Surrogate-model predictions

monoclinic HfO2 (space group P21/c), B occupying one Hf site in the first coordination shell of Li at a site normally held by Hf
functional: surrogate HSE06
remark: shallow levels aren't counted
(-1/-2) level measured from the valence band maximum: 1.43 eV

β-Ga2O3, Se_O substitutional defect immediately neighbouring one Te atom in place of a host O atom
functional: ML-estimated HSE06
remark: shallow levels aren't counted
energy of the +4/+2 transition above the valence band top: 1.01 eV

wurtzite AlN, Fe on Al's site next to O on N's site
functional: ML-HSE06
remark: shallow levels aren't counted
transition level above valence band (+1/0): 2.34 eV

alpha-Ge, one Li atom in an interstitial position with the Te-on-Ge substitution as its nearest neighbour
functional: ML-HSE06
remark: shallow levels aren't counted
thermodynamic charge transition level (+3/+1) from the valence band: 0.44 eV

wurtzite GaN (space group P63mc), complex of substitutional Mn on the Ga sublattice and interstitial Na
functional: surrogate HSE06
remark: shallow levels aren't counted
transition level above valence band (+2/+1): 0.43 eV

silicon, Sb at a Si site paired with an extra, interstitial Mn atom
functional: ML-estimated HSE06
remark: shallow levels aren't counted
E(+1/0) − E_VBM: 1.01 eV

rutile TiO2, complex of N substituting for O and the Se_O substitutional defect at nearest-neighbour separation
functional: surrogate HSE06
remark: shallow levels aren't counted
ε(+7/+5) − E_V: 1.08 eV

theta-Al2O3 (space group C2/m), interstitial hydrogen beside a Sb_Al substitution
functional: ML-HSE06
remark: shallow levels aren't counted
+1/0 charge-state transition energy above the VBM: 4.64 eV